At the ML-r2SCAN level, Al4Cl3F in P4_2/mmc, No. 131 shows a states at Fermi level of 0.156 per eV per atom. At the ML-r2SCAN level, Au2MgSn3 in P-4m2, No. 115 shows a states at Fermi level of 0.316 per eV per atom. According to ML-r2SCAN+rVV10, Cs3Ga6Ge7Sb4 in F-43m, No. 216 has a states at Fermi level of 0.179 per eV per atom. According to ML-r2SCAN, Bi8La3Pd8 in P4/mmm, No. 123 has a states at Fermi level of 0.493 per eV per atom.